Estimates for ideal, clean interfaces

formula	theory	interfacial work of separation [J m-2]
hexagonal Tm (10$\bar{1}$1)/C15 NdMg$_2$ (110)	ML-predicted r2SCAN+rVV10	2.06